Surrogate-model predictions

| formula | system | theory | binding energy (positive if they attract) (C_La(+1) + Mg_La(-1) → C_La–Mg_La(0)) [eV] |
|---|---|---|---|
| hexagonal La2O3 | C atom occupying a La site paired with Mg on the La site | ML-estimated HSE06 | 0.58 |